Surrogate-model predictions

wurtzite gallium mononitride, Hf$_{Ga}$-O$_{N}$ / ML-predicted HSE06 (remark: shallow levels aren't counted) / transition level (2+/0) above E$_{v}$ 3.06 eV
α-quartz SiO2 [P3221], Sn on Si's site next to a vacancy of Si / ML-estimated HSE06 / E$_{bind}$ (neutral defects, energy cost of separating the pair) 1.53 eV
theta-aluminum(III) oxide [C2/m], Cu$_{Al}$-S$_{O}$ / estimated HSE06 / E$_{bind}$ (Cu$_{Al}$[+] + S$_{O}$[3+] -> (Cu$_{Al}$–S$_{O}$)[4+], energy cost of separating the pair) 3.25 eV
C (carbon) [Fd$\bar{3}$m], Pd$_{i}$ migration, diamond-cubic, charge state +2 / ML-r2SCAN / migration barrier 2.71 eV
B4 zinc monoxide, Ge$_{Zn}$-Va$_{Zn}$ / surrogate HSE06 / E$_{bind}$ (Ge$_{Zn}$[2+] + Va$_{Zn}$[0] -> (Ge$_{Zn}$–Va$_{Zn}$)[2+], energy cost of separating the pair) 0.81 eV
CuAu-I ordered InGaAs$_{2}$, Na$_{In}$-O$_{i}$, atomically ordered alloy / surrogate HSE06 / E$_{bind}$ (n-type limit, E$_{F}$ = E$_{c}$, energy cost of separating the pair) 0.32 eV
Si$_{2}$N$_{2}$O (disilicon dinitride oxide) [Cmc2$_{1}$], Y$_{Si}$-C$_{i}$ / ML-estimated HSE06 / E$_{bind}$ (n-type limit, E$_{F}$ = E$_{c}$, energy cost of separating the pair) -0.7 eV
HfZrO$_{4}$ (hafnium zirconate) [Pc], Lu$_{Zr}$-Sc$_{Hf}$, atomically ordered alloy / surrogate HSE06 / E$_{bind}$ (Lu$_{Zr}$[-] + Sc$_{Hf}$[-] -> (Lu$_{Zr}$–Sc$_{Hf}$)[2-], energy cost of separating the pair) -0.14 eV
LaAlO$_{3}$ (lanthanum aluminium oxide) [R$\bar{3}$c], Y$_{i}$ migration, rhombohedral, charge state +3 / surrogate r2SCAN / migration barrier 2.12 eV
zincblende gallium monoarsenide, Al$_{Ga}$-Va$_{As}$ / ML-estimated HSE06 / E$_{bind}$ (E$_{F}$ = E$_{v}$ + E$_{g}$/2, energy cost of separating the pair) 0.21 eV
rocksalt magnesium monoxide, Fe$_{Mg}$-P$_{O}$ / ML-predicted HSE06 (remark: shallow levels aren't counted) / acceptor level (0/-) above E$_{v}$ 4.22 eV
3C-carborundum, Cl$_{Si}$-Cu$_{Si}$ / ML-HSE06 / E$_{bind}$ (Cl$_{Si}$[+] + Cu$_{Si}$[2-] -> (Cl$_{Si}$–Cu$_{Si}$)[-], energy cost of separating the pair) 2.27 eV
zinc-blende GaSb [F-43m], Ge on Ga's site next to Zn on Ga's site / ML-HSE06 / E$_{bind}$ (neutral defects, energy cost of separating the pair) 0.98 eV
zincblende gallium monophosphide [F$\bar{4}$3m], W$_{Ga}$-Cl$_{i}$ / surrogate HSE06 / E$_{bind}$ (neutral defects, energy cost of separating the pair) 1.37 eV
wurtzite beryllium monoxide [P6$_{3}$mc], Ga$_{Be}$-Li$_{Be}$ / surrogate HSE06 (remark: shallow levels aren't counted) / transition level (0/2-) above E$_{v}$ 7.8 eV
beta-trisilicon tetranitride [P6$_{3}$/m], B$_{Si}$-Zn$_{Si}$ / ML-estimated HSE06 (remark: shallow levels aren't counted) / acceptor level (0/-) above E$_{v}$ 0.64 eV
rutile tin(IV) oxide [P4$_{2}$/mnm], F$_{O}$-Mg$_{Sn}$ / surrogate HSE06 (remark: shallow levels aren't counted) / donor level (+/0) above E$_{v}$ 0.63 eV
diamond cubic elemental silicon [Fd$\bar{3}$m], defect pair of nitrogen in an interstitial position and vanadium in an interstitial position / ML-estimated HSE06 / E$_{bind}$ (N$_{i}$[-] + vanadium$_{i}$[+] -> (N$_{i}$–vanadium$_{i}$)[0], energy cost of separating the pair) 2.29 eV
w-aluminium nitride, As$_{N}$-Zr$_{Al}$ / estimated HSE06 (remark: shallow levels aren't counted) / double donor level (2+/+) below E$_{c}$ 4.86 eV
TaN (tantalum(III) nitride) [P$\bar{6}$m2], Va$_{N}$-mediated Cr$_{N}$ diffusion, WC-type / ML-predicted r2SCAN / migration barrier 4.95 eV
diamond-cubic germanium, Cr$_{i}$-Na$_{i}$ / ML-HSE06 / E$_{bind}$ (neutral defects, energy cost of separating the pair) 0.37 eV
CaF2 [Fm-3m], Be on Ca's site next to a vacancy of F / ML-estimated HSE06 / E$_{bind}$ (Be$_{Ca}$[-] + Va$_{F}$[-] -> (Be$_{Ca}$–Va$_{F}$)[2-], energy cost of separating the pair) 0.57 eV
2H-moly disulfide [P6$_{3}$/mmc], As$_{Mo}$-Hf$_{Mo}$ / ML-estimated HSE06 (remark: shallow levels aren't counted) / triple acceptor level (2-/3-) below E$_{c}$ 0.21 eV
bixbyite In2O3 [Ia-3], Mg on In's site next to S on O's site / ML-predicted HSE06 / E$_{bind}$ (Mg$_{In}$[-] + S$_{O}$[2+] -> (Mg$_{In}$–S$_{O}$)[+], energy cost of separating the pair) 1.42 eV
hexagonal lanthanum sesquioxide [P$\bar{3}$m1], Ge$_{La}$-Sb$_{La}$ / surrogate HSE06 / E$_{bind}$ (Ge$_{La}$[-] + Sb$_{La}$[0] -> (Ge$_{La}$–Sb$_{La}$)[-], energy cost of separating the pair) 0.5 eV
Y2O3 [Ia-3], W migration by the vacancy mechanism, bixbyite, on Y's site, paired with a vacancy of Y, charge -2 / surrogate r2SCAN / migration barrier 3.15 eV
HfSiO4 [I41/amd], La on Hf's site next to Zr on Si's site / estimated HSE06 (remark: shallow levels aren't counted) / double acceptor level (-/2-) above E$_{v}$ 6.87 eV
rutile germanium(IV) oxide [P4$_{2}$/mnm], As$_{Ge}$-La$_{Ge}$ / ML-predicted HSE06 (remark: shallow levels aren't counted) / double donor level (2+/+) above E$_{v}$ 0.13 eV
β-gallium sesquioxide [C2/m], La$_{Ga}$-Na$_{Ga}$ / ML-predicted HSE06 / E$_{bind}$ (neutral defects, energy cost of separating the pair) 0.63 eV
ZnSe [F-43m], Hf migration by the interstitial mechanism, zinc-blende, charge 0 / surrogate r2SCAN / migration barrier 1.22 eV
anatase TiO2 [I41/amd], Al on Ti's site next to Si on Ti's site / ML-predicted HSE06 (remark: shallow levels aren't counted) / donor level (+/0) above E$_{v}$ 0.85 eV
HfO$_{2}$ (hafnium(IV) oxide) [Pca2$_{1}$], In$_{i}$ migration, polar orthorhombic, charge state +3 / ML-predicted HSE06 / migration barrier 2.23 eV